Estimates for ideal, clean interfaces

surrogate r2SCAN+rVV10 run on hexagonal NbN(10-11) grown on TiSb2(110) finished: work of separation = 2.55 J/m²
surrogate r2SCAN+rVV10 run on MgPdF6(01-12) grown on Li2CN2(101) finished: work of separation = 0.75 J/m²
surrogate r2SCAN+rVV10 run on SnO2(100) grown on SiO2(001) [I-42d] finished: work of separation = 1.54 J/m²
surrogate r2SCAN+rVV10 run on Cr(110)/Si-terminated La2SiO5(010) (remark: this method failed a lab check: a work of adhesion's change between two substrates) finished: work of separation = 1.16 J/m²